## EuLaSn (P63mc), neutral La vacancy, La-rich
ML-r2SCAN results
formation energy: 2.0 eV